Output of a DFT surrogate for known or invented materials.

Sr2MgB6O12 (R-3)
functional: ML-r2SCAN
ΔE to next CB: 1.13 eV

hexagonal barium cerium nitride BaCeN$_{2}$ (P6$_{3}$/mmc, #194)
functional: ML-r²SCAN+SOC
spin-splitting strength α in the conduction band: 0.0000 eV Å

hexagonal lead fluoride PbF$_{2}$ (P-62m, #189)
functional: ML-r²SCAN+rVV10 and r²SCAN
largest electromechanical coupling k_t²: 3.84 %

tetragonal rubidium lithium strontium oxide RbLiSr$_{2}$O$_{3}$ (P4$_{2}$/mnm, #136), temp. 300 K
functional: ML-r2SCAN
median lifetime of heat-carrying phonons: 6.7 ps